These calculated values have been blurred a little, so none is exact

Q: What does approximate DFT-HSE06 give for C on O's site next to Ga on Al's site in α-Al2O3 in R-3c (remark: C_O–Ga_Al(+6) may not be converged; C_O–Ga_Al(+4) may not be converged)?
A: The charge-state transition level (6+/4+) referenced to the VBM is 0.73 eV.

Task: estimate the approximate DFT-HSE06 result for Zr_Hf-F_i in monoclinic HfO2 in #14 (remark: Zr_Hf–F_i(+1) can rearrange into a lower defect; the host may rearrange around Zr_Hf–F_i(0); Zr_Hf–F_i can rearrange into a lower defect).
Answer: charge-state transition level (1+/0) referenced to the VBM 0.93 eV